Machine-learned estimates follow: all values approximate what the named method would give, and none is a calculation or measurement. Some random noise has been added.

For the Pb(001)/YF3(001) (β-YF3 structure) junction incorporating Ti at an areal density of 5.4 nm^-2 (remark: not checked against measurements), the relaxed separation work at the ML-estimated r2SCAN level of theory is 0.5 J/m2.
The pair binding energy obtained with ML-estimated HSE06 for the first-neighbour pair formed by O occupying one Se site and interstitial Na in bulk 2H-WSe2 (remark: all defects neutral) is about 1.26 eV.
The table lists the ML-estimated r2SCAN interface segregation energy for a single Zr interstitial at the plane of contact between Pd2As and Si(001) (remark: an idealized interface) as about -2.45 eV.
When interstitial C held at a vacant site bordered by one Sb in substitutional positions in germanium (remark: all defects neutral) is treated with ML-estimated HSE06, the binding energy of the added interstitial is about 4.17 eV.
For a single C interstitial directly beside the As-on-Si substitution in SiGe (remark: all defects neutral), we find the ML-estimated HSE06 defect-pair binding energy to be 1.15 eV.
For a system consisting of a single In atom replacing W and Bi on the S sublattice on neighbouring sites in monolayer WS2, the ML-estimated HSE06 defect binding energy (pair and separate parts all uncharged, positive means bound) is 0.6 eV.
For the Ni(001)/Y2SiO5(001) (X2 oxyorthosilicate structure) junction incorporating an amount of S equivalent to 0.38 ML (remark: this method failed a lab check: a work of adhesion's change between two substrates), the relaxed separation energy per unit area expected from ML-estimated r2SCAN+rVV10 is 0.62 J/m2.
[ML-estimated HSE06] The pair stabilization energy (energy saved by combining two neutral defects into a neutral complex) for Ti on the B sublattice and Se at a site normally held by N in adjacent positions in the cubic BN lattice is about 0.62 eV.
ML-estimated HSE06 predicts the binding energy (drop in energy from two distant neutral defects to one neutral pair) for the nearest-neighbour pair of Ru occupying one W site and Si on the S sublattice in monolayer WS2 to be 1.33 eV.
